# Properties predicted by machine learning (not calculations)

We ran ML-r2SCAN+rVV10 and r2SCAN on monoclinic SrTeS2 in Pm, no. 6 and found that its hole polaron binding energy is 31 meV. When CaMgP8 in P-1 is calculated with ML-DFT-r2SCAN, the hole polaron binding energy is 14.9 meV. When orthorhombic BrO2F in P2_12_12_1, no. 19 is calculated with ML-r2SCAN+rVV10 and r2SCAN, the hole polaron binding energy is 240 meV. We ran ML-DFT-r2SCAN on cubic Lu2BeS4 in Fd-3m, no. 227 and found that its hole polaron binding energy is 75 meV. We ran ML-DFT-r2SCAN on B2SeS2 in I41md and found that its hole polaron binding energy is 21.6 meV. When tetragonal Zr4Ga2TeSeS9 in I4_1md, no. 109 is calculated with ML-DFT-r2SCAN, the hole polaron binding energy is 45 meV. When rhombohedral K2LiTlH6 in R3, no. 146 is calculated with ML-DFT-r2SCAN, the hole polaron binding energy is 202 meV. We ran ML-r2SCAN+rVV10 and r2SCAN on monoclinic AgGaTeSe in Cc, no. 9 and found that its hole polaron binding energy is 7.6 meV. We ran ML-DFT-r2SCAN on Sr3HfO5 in P-4n2 and found that its hole polaron binding energy is 334 meV. When rhombohedral Na2LiInH6 in R-3m, no. 166 is calculated with ML-DFT-r2SCAN, the hole polaron binding energy is 223 meV. We ran ML-DFT-r2SCAN on monoclinic Ba2LuNbO6 in P2_1/c, no. 14 and found that its hole polaron binding energy is 322 meV. When orthorhombic InBSe3 in Cmc2_1, no. 36 is calculated with ML-r2SCAN+rVV10 and r2SCAN, the hole polaron binding energy is 23.5 meV.